Estimated by a model fitted to DFT

estimated HSE06 gives the Fe_i–C_i complex in diamond (carbon) a binding energy of the complex for C_i^{+} + Fe_i^{+} -> (C_i–Fe_i)^{2+} (> 0 is attractive) of 2.53 eV.
ML-estimated HSE06 gives the Sn_Si–Au_Si complex in silicon (remark: shallow levels aren't counted) a (-/0) thermodynamic transition level below the conduction band edge of 0.47 eV.
estimated HSE06 predicts that the N_O–Cl_O complex in theta-alumina [C2/m, monoclinic] has a binding energy of the complex for Cl_O^{+} + N_O^{0} -> (Cl_O–N_O)^{+} (> 0 is attractive) of 0.13 eV.
ML-estimated HSE06 predicts that the Re_Ca–Mg_Ca complex in cubic calcium fluoride (remark: shallow levels aren't counted) has a (3-/2-) thermodynamic transition level above the valence band edge of 9.39 eV.
surrogate r2SCAN predicts that migration of the Sr_W–Vac_W pair in tungsten has a migration barrier of 2.2 eV.
estimated HSE06 predicts that Sn on Ti's site next to interstitial N in tetragonal SrTiO3 [I4/mcm] (remark: shallow levels aren't counted) has a (+/2+) thermodynamic transition level below the conduction band edge of 1.92 eV.
surrogate HSE06 predicts that Sr on Hf's site next to interstitial Be in monoclinic HfO2 [P21/c] (remark: shallow levels aren't counted) has a (2-/0) thermodynamic transition level above the valence band edge of 4.82 eV.
ML-HSE06 gives Ge on Be's site next to S on O's site in wurtzite BeO [P63mc] a binding energy of the complex for neutral pair from neutral constituents (> 0 is attractive) of 0.99 eV.
estimated r2SCAN predicts that Cl migration by the vacancy mechanism in InP [F-43m] (zinc-blende, on P's site, paired with a vacancy of P, charge -1) has a migration barrier of 2.26 eV.
ML-predicted HSE06 predicts that Nb on W's site next to Se on S's site in 2H-WS2 [P63/mmc] has a binding energy of the complex for neutral pair from neutral constituents (> 0 is attractive) of -0.06 eV.
ML-predicted HSE06 gives the W_In–Sb_In complex in bixbyite indium oxide a binding energy of the complex for Sb_In^{2+} + W_In^{3+} + e⁻ -> (Sb_In–W_In)^{4+} (> 0 is attractive) of -1.26 eV.
ML-estimated HSE06 gives the Si_Cu–C_Cu complex in cuprite (cuprous oxide) a binding energy of the complex for C_Cu^{+} + Si_Cu^{+} -> (C_Cu–Si_Cu)^{2+} (> 0 is attractive) of -0.01 eV.